Estimates, from a fitted model

# ML-estimated in-plane lattice constant [Angstrom]; ML-estimated energy of formation [eV/atom]
Bi2Ag2Ga2S3Cl8 [P-62c, #190] 8.3 -0.90
Ag2YSi2 [I4/mmm, #139] 4.13 -0.42
AlFeNaF6 [P321, #150] 7.3 -3.24
ScSbAu2 [Fm-3m] 6.4 -0.61
CdAuTb4 [F-43m, #216] 11.6 -0.48
Li2.1O0.9LaAu2 [P-3m1] 4.87 -1.25
Ge2PtCl12 [R-3, #148] 9.3 -0.87
La2Rh [I4/mmm] 8.4 -0.54
CaMn2N2 [P-3m1] 3.40 -0.80
Sm1.2Li0.8Si2O7 [P41] 8.2 -3.32
Ru4Cu3BaS12 [Im-3, #204] 8.9 -0.68
RuEr6P2 [P-62m, #189] 8.6 -0.90
BeF12GeTl6 [I41/amd, #141] 10.1 -2.29
Ba2CCl2O3 [P4/mbm, #127] 7.2 -2.66
GaAs0.28P0.72 [F-43m, #216] 5.45 -0.48
AuNdSi [P63/mmc, #194] 4.32 -0.86
CeAlCo2 [Fm-3m] 6.4 -0.43
Al0.468Co0.01Ni2.962Ge0.56 [Pm-3m] 3.69 -0.36
AlBaCO3F2 [P63/m, #176] 5.44 -3.06
Bi3Eu [Pm-3m, #221] 4.80 -0.58
Ta5K3O14 [P31m, #157] 9.3 -2.95
Sr2.98Cs0.02Sb2 [P-3m1] 7.0 -1.13
Pd4Al8Ho [I4/mmm, #139] 8.0 -0.74
Ti5FeN2 [I4/mcm] 7.1 -1.12